Estimates, from a fitted model

For each compound: ML-estimated band gap [eV]; ML-estimated highest optical mode frequency [cm-1]; ML-estimated volume per atom [Å³/atom]
Ge2Sb2O4Se, 1.99 672 18.86
Ca2Mg4Ge3, 0.66 264 22.5
Lu0.8Tm0.2VO4, 3.68 906 12.91
Li0.1Na0.9AsSe2, 1.72 301 25.4
SN3, 3.15 1829 14.93
Fe1.6Sc0.4O3, 1.98 696 10.62
Cd0.93Hg0.07Te, 1.22 154 33.4
Rb0.85Tl0.15SbS2, 1.95 341 29.5